{"formula": "AgGa₂Zn₉", "sg": "Fmmm", "xc": "ML-r²SCAN", "daylight transmittance of a 10 nm film [%]": 12.8}
{"formula": "Hf₂Zn₂Al", "sg": "Immm", "xc": "ML-r²SCAN", "daylight transmittance of a 10 nm film [%]": 29.1}
{"formula": "Ir₆Bi₅S₂", "sg": "P6₃/mmc", "xc": "ML-r²SCAN", "daylight transmittance of a 10 nm film [%]": 21.5}
{"formula": "YNiAl₃", "sg": "Pm-3m", "xc": "ML-r²SCAN", "daylight transmittance of a 10 nm film [%]": 22.1}
{"formula": "Ti₄AuC₂Sb", "sg": "P-6m2", "xc": "ML-r²SCAN", "daylight transmittance of a 10 nm film [%]": 29.4}
{"formula": "SrAlP", "sg": "Pnma", "xc": "ML-r²SCAN", "daylight transmittance of a 10 nm film [%]": 37.4}
{"formula": "MgPdCuGa", "sg": "F-43m", "xc": "ML-r²SCAN", "daylight transmittance of a 10 nm film [%]": 67.9}
{"formula": "Zr5B2Te", "sg": "I4/mcm", "xc": "ML-r²SCAN", "daylight transmittance of a 10 nm film [%]": 29.7}
{"formula": "Pt2Ir2Pd", "sg": "P4/mbm", "xc": "ML-r²SCAN", "daylight transmittance of a 10 nm film [%]": 13.4}
{"formula": "YZn₈Co₉Pd₆", "sg": "P1", "xc": "ML-r²SCAN", "daylight transmittance of a 10 nm film [%]": 23.5}
{"formula": "YIr4In6", "sg": "I-42m", "xc": "ML-r²SCAN", "daylight transmittance of a 10 nm film [%]": 32.5}
{"formula": "Re₃Al₂Si", "sg": "P-3m1", "xc": "ML-r²SCAN", "daylight transmittance of a 10 nm film [%]": 38.0}
{"formula": "Na₂Pt₃P", "sg": "P4₃32", "xc": "ML-r²SCAN", "daylight transmittance of a 10 nm film [%]": 26.2}
{"formula": "La2Rh8As", "sg": "Amm2", "xc": "ML-r²SCAN", "daylight transmittance of a 10 nm film [%]": 20.0}
{"formula": "Ca2In4Ga4Cu4Au", "sg": "P-4m2", "xc": "ML-r²SCAN", "daylight transmittance of a 10 nm film [%]": 27.4}
{"formula": "CoRhPt", "sg": "I4mm", "xc": "ML-r²SCAN", "daylight transmittance of a 10 nm film [%]": 15.0}
{"formula": "Ca₆Ta₅Ga₃Sb₁₈Mo", "sg": "P-4m2", "xc": "ML-r²SCAN", "daylight transmittance of a 10 nm film [%]": 23.7}
{"formula": "La₂Zn₃AuP₄", "sg": "P-4m2", "xc": "ML-r²SCAN", "daylight transmittance of a 10 nm film [%]": 26.8}
{"formula": "ZrTiBi₂Os₄", "sg": "P4mm", "xc": "ML-r²SCAN", "daylight transmittance of a 10 nm film [%]": 17.4}
{"formula": "SrPdIr", "sg": "C2/m", "xc": "ML-r²SCAN", "daylight transmittance of a 10 nm film [%]": 25.7}
{"formula": "Mn₃In₃Cu₂", "sg": "Immm", "xc": "ML-r²SCAN", "daylight transmittance of a 10 nm film [%]": 20.5}
{"formula": "ZrTiPt₆", "sg": "P4/mmm", "xc": "ML-r²SCAN", "daylight transmittance of a 10 nm film [%]": 9.6}
{"formula": "Zn₃Ga₆In", "sg": "Immm", "xc": "ML-r²SCAN", "daylight transmittance of a 10 nm film [%]": 9.4}
{"formula": "Y3SiAu2In3", "sg": "P-62m", "xc": "ML-r²SCAN", "daylight transmittance of a 10 nm film [%]": 21.2}